> what's the room-temperature ML-estimated linear thermal expansion coefficient of K2ZrSiO5?
11.7 10⁻⁶/K
> what's the room-temperature ML-estimated linear thermal expansion coefficient of CaCuSe2O6?
15.6 10⁻⁶/K
> what's the room-temperature ML-estimated linear thermal expansion coefficient of TbWN2?
8.1 10⁻⁶/K
> what's the room-temperature ML-estimated linear thermal expansion coefficient of Mo0.57V0.43?
6.2 10⁻⁶/K
> what's the room-temperature ML-estimated linear thermal expansion coefficient of Ho2Se3 [#12]?
21.8 10⁻⁶/K